Estimates, from a fitted model

For each compound: ML-estimated bandgap [eV]; ML-estimated atomic volume [Å³]; ML-estimated linear thermal expansion coefficient [10⁻⁶ K⁻¹]
Ba3Cs0.01In0.99S4Cl = 3.47 28 16.7
Bi3Cl3O9Tb4 = 3.00 16.6 12.0
InHSeO5 = 4.18 12.5 13.7
Ba2ZnNa2Se2O2 = 2.99 22 19.0
Co0.92Sr0.08Al2O4 = 3.79 9.6 8.2
In4Ba2SiO10 = 3.57 14.4 10.2
FeCe2S4 = 1.27 22 12.7
R-3 BaPdO3 = 1.67 14.5 10.9
Sn2Fe3La9K2S23 = 1.42 24 12.1
Cs0.11Rb0.89SnI3 = 1.56 43 32.7
InSm4SbS9 = 2.05 23 12.5
WCoLuNaS6 = 1.23 21 14.2
Ag2S4GeZn = 2.54 21 6.6
AlSr3S4Cl = 4.18 25 16.9
Li2BaCs2Si2S7 = 3.89 27 22.5
Sr2Os2O7 = 0.22 12.9 7.8
Cu2Mn0.7Cd0.3SnS4 = 1.45 21 8.7
V4Hg2GeS10 = 0.73 19.0 11.9
Sc0.2Ga0.8N = 3.56 11.9 4.8
CoKNa2H2O4 = 2.24 12.4 21.4
Mg3Li2Si2S8 = 4.31 19.2 13.1
Zn4SiHfI2O7 = 4.04 16.6 9.0
Ta3KS2O12 = 4.01 14.6 10.3
Pr1.83Bi0.15Sb14.85O32 = 3.37 14.0 9.3